Estimated by a model fitted to DFT

compound; theory; remark; work of separation [J/m2]
trigonal SrMg2N2(0001) deposited on 4H SiC(0001)A; surrogate r²SCAN+rVV10; -; 2.9
full-Heusler Co2MnAl(110) deposited on hexagonal Ti(0001); surrogate r²SCAN+rVV10; -; 4.7
hexagonal Ti(10-11) deposited on rhombohedral MgTiO3(01-12); surrogate r²SCAN+rVV10; this method failed a lab check: work of separation; 2.6
3C-Ag(110) deposited on hexagonal Y5Ge3(0001); surrogate r²SCAN+rVV10; -; 2.4